Estimates for ideal, clean interfaces

rhenium(0001)/BaO-terminated cubic perovskite-type barium titanate (001); ML-estimated r2SCAN+rVV10 (remark: this method failed a lab check: a work of adhesion's change between two substrates); interfacial work of separation: 0.77 J/m^2
P21/m HfSe3(001) on Fm-3m Mg2Sn(110); ML-estimated r2SCAN+rVV10; interfacial work of separation: 0.73 J/m^2
P213 PdGa(100) on Pm-3m ErMg(100); ML-estimated r2SCAN+rVV10; interfacial work of separation: 2.98 J/m^2
tantalum dioxide (110) (P4₂/mnm)/copper(111) (Fm3̄m); ML-estimated r2SCAN+rVV10; interfacial work of separation: 1.49 J/m^2
Hf₅Si₃(101̄0) (P6₃/mcm)/copper niobium sulfide (110) (P4̄3m); ML-estimated r2SCAN+rVV10 (remark: this method failed a lab check: work of separation); interfacial work of separation: 2.6 J/m^2
PtCoO₂(0001) (R3̄m)/zirconium germanate (001) (I4₁/a); ML-estimated r2SCAN+rVV10 (remark: this method failed a lab check: work of separation); interfacial work of separation: 2.74 J/m^2
LuMg(111) (Pm3̄m)/Sc₃InN(100) (Pm3̄m); ML-estimated r2SCAN+rVV10; interfacial work of separation: 2.13 J/m^2
P-43m Cu3TaS4(110) on F-43m TmNiSb(110); ML-estimated r2SCAN+rVV10; interfacial work of separation: 1.43 J/m^2
Pt₃Sn(111)/Al-terminated 211 MAX-type Ta₂AlC(0001); ML-estimated r2SCAN+rVV10 (remark: this method has passed no lab check, and failed one on pairs that react); interfacial work of separation: 3.88 J/m^2
strontium orthotitanate (001) (I4/mmm)/silver zinc tin sulfide (001) (I4̄2m); ML-estimated r2SCAN+rVV10; interfacial work of separation: 0.83 J/m^2
P6/mmm YCo5(0001) on F-43m CdSe(110); ML-estimated r2SCAN+rVV10 (remark: this method failed a lab check: work of separation); interfacial work of separation: 1.71 J/m^2
molybdenum monoboride (001) (I4₁/amd)/tungsten(110) (Im3̄m); ML-estimated r2SCAN+rVV10; interfacial work of separation: 6.03 J/m^2
strontium(001)/fluorite-type cobalt disilicide (111); ML-estimated r2SCAN+rVV10 (remark: this method has passed no lab check, and failed one on pairs that react); interfacial work of separation: 2.04 J/m^2
Fd-3m SrPd2(111) on I4/mcm Ta5Si3(101); ML-estimated r2SCAN+rVV10; interfacial work of separation: 2.8 J/m^2
Pd₂B(110) (Pnnm)/V₃Sn(111) (Pm3̄n); ML-estimated r2SCAN+rVV10; interfacial work of separation: 3.8 J/m^2
indium phosphate (011) (Cmcm)/zinc germanium nitride (010) (Pna2₁); ML-estimated r2SCAN+rVV10; interfacial work of separation: 1.32 J/m^2
bismuth ruthenate (111) (Fd3̄m)/palladium(111) (Fm3̄m); ML-estimated r2SCAN+rVV10; interfacial work of separation: 2.12 J/m^2
nickel antimonide (101̄1) (P6₃/mmc)/strontium disulfide (100) (I4/mcm); ML-estimated r2SCAN+rVV10 (remark: this method failed a lab check: work of separation); interfacial work of separation: 1.57 J/m^2
germanium dioxide (110) (P4₂/mnm)/germanium(110) (Fd3̄m); ML-estimated r2SCAN+rVV10; interfacial work of separation: 1.31 J/m^2
ScNi₂(111) (Fd3̄m)/tantalum arsenide (103) (I4₁md); ML-estimated r2SCAN+rVV10; interfacial work of separation: 3.03 J/m^2
Im-3m W(110) on P4/mbm V3B2(100); ML-estimated r2SCAN+rVV10; interfacial work of separation: 5.95 J/m^2
titanium diboride (0001) (P6/mmm)/tantalum diboride (0001) (P6/mmm); ML-estimated r2SCAN+rVV10; interfacial work of separation: 8.14 J/m^2
bismuth oxybromide (001) (P4/nmm)/neodymium metaborate (101̄) (C2/c); ML-estimated r2SCAN+rVV10; interfacial work of separation: 0.32 J/m^2
Pnma Ni2Si(101) on Im-3m Mo(111); ML-estimated r2SCAN+rVV10; interfacial work of separation: 4.55 J/m^2
hafnium dihydride (101) (I4/mmm)/SrAg₅(0001) (P6/mmm); ML-estimated r2SCAN+rVV10; interfacial work of separation: 1.93 J/m^2
MgO₂H₂(0001) (P3̄m1)/Rb₂HgO₂(001) (I4/mmm); ML-estimated r2SCAN+rVV10; interfacial work of separation: 0.34 J/m^2
Pm-3m NbIr3(110) on Pnnm FeAs2(010); ML-estimated r2SCAN+rVV10 (remark: this method failed a lab check: work of separation); interfacial work of separation: 3.17 J/m^2
P6/mmm HfB2(10-11) on C2/m CuAl(11-2); ML-estimated r2SCAN+rVV10; interfacial work of separation: 3.21 J/m^2
bismuth silicon oxide (110) (I23)/LiTa₃O₈(110) (C2/c); ML-estimated r2SCAN+rVV10; interfacial work of separation: 0.47 J/m^2
Zr₅Si₃(101̄0) (P6₃/mcm)/barium titanate (010) (Amm2); ML-estimated r2SCAN+rVV10 (remark: this method failed a lab check: work of separation); interfacial work of separation: 2.38 J/m^2
titanium aluminum carbide 312 (0001) (P6₃/mmc)/Ru₅Si₃(010) (Pbam); ML-estimated r2SCAN+rVV10; interfacial work of separation: 5.1 J/m^2
La(001) on LaScO3(100) (orthorhombic perovskite structure); ML-estimated r2SCAN+rVV10 (remark: this method failed a lab check: a work of adhesion's change between two substrates); interfacial work of separation: 1.37 J/m^2